Learned estimates of DFT results for real and hypothetical materials (not calculations)

With ML-r²SCAN, we obtain for amorphous Ni75W13Zr12 alloy (remark: a learned potential made the glass) an average coordination number of 12.1.